Rough figures, taken from calculations and perturbed at random.

Question: For Ag_i migration in hexagonal beryllia (BeO) (No. 186, wurtzite, net charge 0, unpaired electrons: 1), what is the migration barrier in the (0 0 1) plane in approximate hybrid DFT (HSE06)? Answer: 1.45 eV.
For Cu migration by the interstitial mechanism in GaAs (F-43m, zinc-blende, charge +1), the 3D migration barrier expected from approximate hybrid DFT (HSE06) is 0.01 eV.
According to approximate hybrid DFT (HSE06), the ΔE_m ([0 0 1] direction) for migration of the Sc_Zr–V_Zr pair in monoclinic zirconium oxide (ZrO2) (No. 14, monoclinic, net charge -5) (remark: The guest and the vacancy have formal charges of one sign, so they may repel, and be kept together only by the definition) equals about 2.78 eV.
The table lists the approximate DFT (r2SCAN) 3D migration barrier for Be migration by the interstitial mechanism in ZnSe (F-43m, zinc-blende, charge +2) as about 0.6 eV.
The table lists the approximate DFT (r2SCAN) 3D migration barrier for Si migration by the interstitial mechanism in Y2O3 (Ia-3, bixbyite, charge +4) as about 2.94 eV.
Entry for migration of the Sn_Ga–V_Ga pair in cubic gallium(III) arsenide (GaAs) (No. 216, zinc-blende, doubly negative): approximate hybrid DFT (HSE06) 3D migration barrier = about 2.07 eV.
The 3D migration barrier that approximate hybrid DFT (HSE06) assigns to C_i migration in cubic zinc telluride (ZnTe) (No. 216, zinc-blende, net charge 0) is 1.3 eV.
For interstitial vanadium diffusion in cubic magnesia (MgO) (No. 225, rock-salt, doubly positive, unpaired electrons: 3) (remark: In r2SCAN a form with the displaced host atom further from the guest, or the host further rearranged, lies up to 0.2 eV below the lowest compact form), we find the approximate hybrid DFT (HSE06) 3D migration barrier to be about 1.0 eV.
For the 3D migration barrier for migration of the Ca_In–V_In pair in cubic indium(III) phosphide (InP) (No. 216, zinc-blende, net charge -4) (remark: The guest and the vacancy have formal charges of one sign, so they may repel, and be kept together only by the definition), the approximate DFT (r2SCAN) value is about 1.5 eV.
Density functional theory with approximate hybrid DFT (HSE06) puts the 3D migration barrier for migration of the Si_Y–V_Y pair in cubic yttrium(III) oxide (Y2O3) (No. 206, bixbyite, doubly negative) at about 3.71 eV.
The approximate DFT (r2SCAN) ΔE_m ([0 0 1] direction) for He_i migration in tetragonal stannic oxide (SnO2) (No. 136, rutile, net charge 0) is about 0.2 eV.
The short answer is that the approximate DFT (r2SCAN) 3D migration barrier for Ni_i migration in tetragonal ordered In0.5Ga0.5As (No. 115, ordered zinc-blende, net charge 0) is 0.01 eV.
